Surrogate-model predictions

Q: What does estimated HSE06 give for Ba on Ga's site next to Sc on In's site in InGaZnO4 [P2/m] (an ordered alloy)?
A: The binding energy E_b ((Ba_Ga-Sc_In)^0 formed from Ba_Ga^0 + Sc_In^0, energy released on pairing) is 0.21 eV.

Q: What does ML-estimated HSE06 give for a nearest-neighbor Cr_i–N_O pair in baddeleyite-type hafnium(IV) oxide?
A: The binding energy E_b (Fermi level at the host's own trapped hole's level, energy released on pairing) is -3.06 eV.

Q: What does ML-predicted HSE06 give for a nearest-neighbor Mn_Ge–F_O pair in α-quartz germanium(IV) oxide (remark: shallow levels aren't counted)?
A: The transition level ε(2+/+) measured from the VBM is 1.23 eV.

Q: What does ML-estimated r2SCAN give for Ge_i migration in zircon-type ZrSiO4 [I4_1/amd, #141] (q=0)?
A: The migration barrier is 0.44 eV.

Task: estimate the surrogate HSE06 result for a nearest-neighbor P_O–Br_O pair in bixbyite diindium trioxide (remark: shallow levels aren't counted).
Answer: transition level ε(4+/2+) measured down from the CBM 1.2 eV

Task: estimate the ML-HSE06 result for a nearest-neighbor N_i–v_Ga pair in monoclinic gallium sesquioxide.
Answer: binding energy E_b ((v_Ga-N_i)^+ formed from v_Ga^- + N_i^2+, energy released on pairing) 3.74 eV

Q: What does ML-predicted r2SCAN give for the Sr–vacancy pair moving on the Si sublattice in 3C-carborundum [F-43m, #216] (q=+2)?
A: The migration barrier is 5.47 eV.

Q: What does estimated r2SCAN give for Te_i migration in tetragonal tin(II) oxide [P4/nmm, #129] (q=+2)?
A: The migration barrier is 0.86 eV.

Q: What does ML-predicted HSE06 give for a nearest-neighbor Cl_i–Mn_B pair in cubic boron nitride?
A: The binding energy E_b ((Mn_B-Cl_i)^2+ formed from Mn_B^+ + Cl_i^+, energy released on pairing) is 0.1 eV.

Q: What does ML-HSE06 give for vanadium at an interstitial site adjacent to La-site Zr in hexagonal lanthanum sesquioxide [P-3m1, #164]?
A: The binding energy E_b ((Zr_La-vanadium_i)^2- formed from Zr_La^- + vanadium_i^-, energy released on pairing) is 0.9 eV.

Q: What does ML-estimated HSE06 give for a nearest-neighbor N_i–K_i pair in θ-aluminum(III) oxide [C2/m, #12]?
A: The binding energy E_b (Fermi level at the valence band maximum, energy released on pairing) is -0.91 eV.

Q: What does ML-predicted HSE06 give for Pd on Si's site next to Pd on Si's site in diamond cubic Si [Fd-3m]?
A: The binding energy E_b ((Pd_Si-Pd_Si)^2- formed from Pd_Si^- + Pd_Si^-, energy released on pairing) is 1.04 eV.